SrNi2(AsO4)2 in R-3, No. 148 (at a temperature of 300 K) was studied in ML-r²SCAN+U, where its cutoff frequency for 90% of the phonon heat transport equals 344 cm⁻¹.
Within ML-r2SCAN, Dy2O2S in P-3m1, No. 164 (at a temperature of 300 K) is found to have a cutoff frequency for 90% of the phonon heat transport of 144 cm⁻¹.
Within ML-r²SCAN+rVV10, Ga2InAsTe3 in Cm (at 300 K) is found to have a cutoff frequency for 90% of the phonon heat transport of 80 cm⁻¹.
Within ML-r²SCAN+rVV10, Sb2O3 in P21/c (at 300 K) is found to have a cutoff frequency for 90% of the phonon heat transport of 202 cm⁻¹.
BaCdO2 in R-3m, No. 166 (at a temperature of 300 K) was studied in ML-r2SCAN, where its cutoff frequency for 90% of the phonon heat transport equals 150 cm⁻¹.
Within ML-r²SCAN+U, NiMnP2O7 in C2, No. 5 (at a temperature of 300 K) is found to have a cutoff frequency for 90% of the phonon heat transport of 345 cm⁻¹.
Ba3V3CrF16 in Pnnm (at 300 K) was studied in ML-r²SCAN+U, where its cutoff frequency for 90% of the phonon heat transport equals 190 cm⁻¹.
MgSF4 in Pnma, No. 62 (at a temperature of 300 K) was studied in ML-r²SCAN+U, where its cutoff frequency for 90% of the phonon heat transport equals 203 cm⁻¹.
Within ML-r2SCAN, BaAs3CN5 in P4122 (at 300 K) is found to have a cutoff frequency for 90% of the phonon heat transport of 143 cm⁻¹.
Ca4Be2Sn6Pd3O24 in P2/m (at 300 K) was studied in ML-r2SCAN, where its cutoff frequency for 90% of the phonon heat transport equals 162 cm⁻¹.
Within ML-r2SCAN, Lu2HfO5 in P63, No. 173 (at a temperature of 300 K) is found to have a cutoff frequency for 90% of the phonon heat transport of 127 cm⁻¹.
Cd2FeTeO6 in P1 (at 300 K) was studied in ML-r²SCAN+U, where its cutoff frequency for 90% of the phonon heat transport equals 139 cm⁻¹.